# Approximate values from a learned model for known or invented materials (not calculations)

compound, space group, system, theory, remark, result
HfIn3B5H2O15, I41/amd, "neutral O vacancy, O-rich", ML-r2SCAN meta-GGA, -, defect formation energy 4.6 eV
CaAl2ThO6, P21/m, -, ML-HSE06 hybrid DFT, -, estimated electronic band gap 6.3 eV
ScNiGa2/Ge(111) stack, -, -, ML-r2SCAN meta-GGA, -, interfacial energy 0.5 J/m²
TiW4SnB2, I4/mcm, (102) surface, ML-r2SCAN meta-GGA, -, work function φ 4.4 eV
Ru3Zr/a-SiO2 gate stack, -, -, ML-r2SCAN meta-GGA, a learned potential made the glass; this method failed a lab check, gate electrode EWF 4.1 eV
Ag2BeSnSe4, I-4, Sb_Sn center, ML-HSE06 hybrid DFT, further charges may be stable, trap level Et − Ev (+/0) 0.9 eV
Na3Tl3FeO8, C2/m, -, ML-HSE06 hybrid DFT, -, high-frequency dielectric constant 4.7
PbWO4, I41/a, temperature: 300, ML-r2SCAN meta-GGA, -, "average LTC at 300 K excluding isotope scattering, from r2SCAN Boltzmann transport calculations 1.2 W/m-K"